Estimates, from a fitted model

Each compound, then its ML-estimated Debye temperature θ_D [kelvins]
GaErIr 220
KCo4O8 350
SrVIn₃ 220
P4/nmm LaCuP₂ 340
I4/mmm PrCo₂Cl₂ 250
Au₀.₆Pt₀.₄Te₂ 180
Ga₀.₀₃TePb₀.₉₇ 170
NbMo6 440
P3₂21 YIr₂P₂ 290
P3̄m1 Si₃Pd₂ 350
HgGe 130
TmAl₂Co₃ 450
Im3̄ CaNi₄Ge₁₂ 310
Tl0.9Sn0.1 82
P4/mbm Al₂.₆₆Pt₃Co₂B₂ 360
YFe₂Al₂Se₂O₄ 370
ErWAl4 420
I4mm ErSn3Rh 220
BaTlGe 170
MnTe₁₃ 150
Ru0.9Rh0.1 520
LuAl₉Co₂ 480
Cu₂CdGe₀.₂Sn₀.₈Se₄ 220
Au₀.₄₁Pd₀.₅₉Te₂ 190
Zr₀.₀₄Ta₀.₉₆ 260
Re₇Cl₃ 270
HGaAu2 160
LuSi₂Os₃ 320
LuRhAl₄Si₂ 420
LaAlSi₃ 370
P21/c CuH2 410
BaSm₂O₄ 360